Estimates from a network trained on simulations for known or invented materials (not calculations)

Calculations on antisite Ce on the U sublattice (CeU) in Ce4 S10 U1 [#87] (in the growth that favours it most) with ML-r2SCAN+rVV10 with HSE06 band edges (remark: further charges may be stable) yield a formation energy with Fermi level in mid gap of 0.3 eV.
With ML-r2SCAN meta-GGA, we obtain for Bi1 Cl2 O2 Tb1 [#139] an electronic permittivity by r2SCAN of 4.7.
With ML-r2SCANh, we obtain for Sr3La6Ti2PtO18 [Pnma] an estimated band gap of 3.4 eV.
With ML-r2SCAN meta-GGA, we obtain for the TiTe/Ga2AsP(001) contact an interface energy of 0.2 J/m².
Calculations on the (001) face of Er1 S3 Sb1 [#11] with ML-r2SCAN meta-GGA yield a surface energy of 0.1 J/m2.
With ML-r2SCAN meta-GGA, we obtain for Mg1 Sr4 Zn1 [#123] an estimated band gap of 0.0 eV.
With ML-HSE06 hybrid DFT, we obtain for Y2LaInB4 [I4/mmm] an estimated band gap of 0.0 eV.
Calculations on As2 Cl3 F6 Rb3 [#164] with ML-r2SCAN+rVV10 yield a mean electron mass of 1.1 m_e.